- CsCu2I4OY (P2/m), O vacancy diffusion, ion charge: -2, path: the easiest: ML-r2SCAN on a learned potential's paths activation energy for migration 1.14 eV
- BeSe (F-43m), interstitial Be diffusion, ion charge: 2, path: the easiest: ML-r2SCAN on a learned potential's paths activation energy for migration 0.55 eV
- Ba3Ca2Hf2O15Ti3 (Pm-3m), Ba vacancy diffusion, ion charge: 2, path: the easiest: ML-r2SCAN on a learned potential's paths activation energy for migration 4.35 eV
- Sb2Se3 (Pnma), Se vacancy diffusion, ion charge: -2, path: the easiest: ML-HSE06 on a learned potential's paths activation energy for migration 0.60 eV
- Ti2C (P-3m1), Ti migration by the vacancy mechanism, path: the easiest: ML-r2SCAN on a learned potential's paths activation energy for migration 2.25 eV
- AsGa2SbSe2 (Pbam), interstitial As diffusion, ion charge: 1, path: the easiest: ML-HSE06 on a learned potential's paths activation energy for migration 0.55 eV
- Ge2Se3Sn (Cmc21), Ge vacancy diffusion, ion charge: 1, path: the easiest: ML-HSE06 on a learned potential's paths activation energy for migration 0.78 eV
- AsNbO5 (P-1), interstitial O diffusion, ion charge: 2, path: the easiest: ML-r2SCAN on a learned potential's paths activation energy for migration 1.09 eV